ML-r2SCAN+U predicts that PbFCl-type CeOBr has a width of the largest phonon bandgap of 66 1/cm.

ML-r2SCAN meta-GGA gives LaCoSi₂ (Cmcm, orthorhombic) a resistivity–mean free path product (ρλ) of 17.5 ×10⁻¹⁶ Ω m².

ML-r2SCAN meta-GGA gives Ba2Mg7NiPt6 (P42mc) a density of states at the Fermi level of 0.321 per eV per atom.

ML-r2SCAN meta-GGA predicts that EuTiO₃Br (C2/m, monoclinic) has a valence-band density-of-states effective mass of 4.5 m0.

ML-r2SCAN meta-GGA predicts that Ba2HfPdO6 (P4mm) has a largest longitudinal piezoelectric charge coefficient of 3.9 pC/N.

ML-r2SCAN meta-GGA predicts that Gd2AlH6 (I4/mmm) has a density of states at the Fermi level of 0.142 per eV per atom.

ML-r2SCAN+rVV10 and r2SCAN predicts that SiSb₄Se₈ (F4̄3m, cubic) has a maximum e31,f of a clamped film of 0.39 C/m².

ML-r2SCAN meta-GGA predicts that FeCrCu (P4/nmm, tetragonal) has an imaginary part of the dielectric function at 633 nm of 29.8.